Estimates from a network trained on simulations for materials that may not exist

At the ML-r2SCAN with HSE06 band edges level, Pr on Zn's site in Zn3TeS2 (Cc) (remark: further charges may be stable; 4f levels left out) shows a trap level Et − Ev (+/0) of 2.45 eV.
According to ML-r2SCAN+rVV10 with HSE06 band edges, an arsenic-on-potassium antisite defect in potassium zinc aluminum arsenide (KZnAlAs2) (P3m1, No. 156) (remark: further charges may be stable) has a trap level Et − Ev (+/0) of 0.31 eV.
According to ML-DFT-HSE06, a carbon-on-oxygen substitution in sodium cadmium oxide (Na14Cd2O9) (P-3, No. 147) (remark: further charges may be stable) has a trap level Et − Ev (+/0) of 2.41 eV.
At the ML-DFT-HSE06 level, a tellurium-on-mercury antisite defect in mercury zinc telluride (HgZnTe2) (I-42d, No. 122) (remark: further charges may be stable) shows a trap level Et − Ev (+/0) of 0.27 eV.
At the ML-r2SCAN with HSE06 band edges level, interstitial S in CdMgS2 (Pna21) (remark: further charges may be stable) shows a trap level Et − Ev (+/0) of 0.73 eV.
According to ML-DFT-HSE06, Tm on Zn's site in MgZnSn2As4 (I-4) (remark: further charges may be stable; 4f levels left out) has a trap level Et − Ev (+/0) of 0.99 eV.
According to ML-DFT-HSE06, the arsenic vacancy in As9Si13 (C2/m, No. 12) (remark: further charges may be stable) has a trap level Et − Ev (+/0) of 0.27 eV.
At the ML-r2SCAN with HSE06 band edges level, a cobalt-on-tin substitution in magnesium tin oxide (MgSn2O5) (Cmcm, No. 63) (remark: further charges may be stable) shows a trap level Et − Ev (+/0) of 0.99 eV.
According to ML-DFT-HSE06, a samarium-on-copper substitution in CdCu2GeS3Te (Cm, No. 8) (remark: further charges may be stable; 4f levels left out) has a trap level Et − Ev (+/0) of 1.03 eV.
At the ML-DFT-HSE06 level, a silver-on-copper substitution in CuGeSe7Y3 (P63, No. 173) (remark: further charges may be stable) shows a trap level Et − Ev (+/0) of 0.46 eV.
According to ML-DFT-HSE06, C on P's site in K5AuP2 (P63/mmc) (remark: further charges may be stable) has a trap level Et − Ev (+/0) of 0.61 eV.
According to ML-r2SCAN+rVV10 with HSE06 band edges, interstitial Li in SbI3 (R-3) (remark: further charges may be stable) has a trap level Et − Ev (+/0) of 2.12 eV.